Within ML-r²SCAN, NH4AlGeO4 (space group Cc) is found to have a conduction-band effective mass of 0.47 m_e.